amorphous WPN (atomic ratio W:P:N = 73:17:10) was studied in ML-r2SCAN (remark: a learned potential made the glass), where its mean coordination equals 11.0.

amorphous AlSnH (atomic ratio Al:Sn:H = 54:20:26, ρ = 1.552 g/cm³) was studied in ML-r2SCAN+rVV10 (remark: a learned potential made the glass; the potential biases the coordination), where its mean coordination equals 4.8.

Within ML-r2SCAN, amorphous MoTa (atomic ratio Mo:Ta = 69:31) (remark: a learned potential made the glass) is found to have a mean coordination of 12.9.

amorphous CoTa (atomic ratio Co:Ta = 74:26) was studied in ML-r2SCAN (remark: a learned potential made the glass), where its mean coordination equals 12.5.

Within ML-r2SCAN+rVV10, amorphous GeSiS (atomic ratio Ge:Si:S = 50:19:31) (remark: a learned potential made the glass) is found to have a mean coordination of 3.3.

Within ML-r2SCAN+rVV10, amorphous Ge41Sb13As9Nb37 (remark: a learned potential made the glass) is found to have a mean coordination of 8.3.

Within ML-r2SCAN+rVV10, amorphous Sr38H62 at 2.072 g/cm³ (remark: a learned potential made the glass; the potential biases the coordination) is found to have a mean coordination of 5.7.

Within ML-r2SCAN, amorphous CuNb (atomic ratio Cu:Nb = 74:26) (remark: a learned potential made the glass) is found to have a mean coordination of 12.3.

amorphous As6Sn49Se45 was studied in ML-r2SCAN+rVV10 (remark: a learned potential made the glass), where its mean coordination equals 3.0.

amorphous SiTe (atomic ratio Si:Te = 21:79) was studied in ML-r2SCAN+rVV10 (remark: a learned potential made the glass), where its mean coordination equals 2.5.

a-Fe0.66B0.17Co0.14Zr0.03 was studied in ML-r2SCAN (remark: a learned potential made the glass), where its mean coordination equals 12.3.

Within ML-r2SCAN+rVV10, amorphous AlBH (atomic ratio Al:B:H = 21:38:41, ρ = 2.087 g/cm³) (remark: a learned potential made the glass; the potential biases the coordination) is found to have a mean coordination of 5.7.

amorphous Se18Ge16S54Te12 was studied in ML-r2SCAN+rVV10 (remark: a learned potential made the glass), where its mean coordination equals 2.3.

Within ML-r2SCAN+rVV10, amorphous SbTeSe (atomic ratio Sb:Te:Se = 11:32:57) (remark: a learned potential made the glass) is found to have a mean coordination of 2.3.

Within ML-r2SCAN+rVV10, melt-quenched amorphous Te0.66S0.22Sr0.12 (remark: a learned potential made the glass) is found to have a mean coordination of 2.8.

Within ML-r2SCAN+rVV10, amorphous SiTeSe (atomic ratio Si:Te:Se = 17:42:41) (remark: a learned potential made the glass) is found to have a mean coordination of 2.4.